## Zr9Sc6Zn2Ge3 (Pm-3m)
ML-r2SCAN results
reflectance R(λ_dip): 46.6 %

## Ca3Al2Sn2IrRh (P-3m1)
ML-r2SCAN results
reflectance R(λ_dip): 41.0 %

## AgPb2HfSe2 (Cmc2_1)
ML-r2SCAN+rVV10 results
reflectance R(λ_dip): 40.7 %

## Ba3V5Zn3Ga10Ir6 (Cmmm)
ML-r2SCAN results
reflectance R(λ_dip): 47.1 %

## ScRhPd2 (I4/mmm)
ML-r2SCAN results
reflectance R(λ_dip): 48.9 %

## Mg2ZrSn3 (P4/mmm)
ML-r2SCAN results
reflectance R(λ_dip): 58.2 %

## Ba2CuSn7 (P-4m2)
ML-r2SCAN results
reflectance R(λ_dip): 56.1 %

## SrCu2ZnP (P4/nmm)
ML-r2SCAN results
reflectance R(λ_dip): 37.3 %

## Ga4Fe3Si2Os9 (P-3m1)
ML-r2SCAN results
reflectance R(λ_dip): 47.1 %

## TmNiGe2 (Cmcm)
ML-r2SCAN results
reflectance R(λ_dip): 44.7 %

## Y5Cu6NiAu14 (P4/mmm)
ML-r2SCAN results
reflectance R(λ_dip): 46.8 %

## Sc6Ag5In (Cmmm)
ML-r2SCAN results
reflectance R(λ_dip): 35.0 %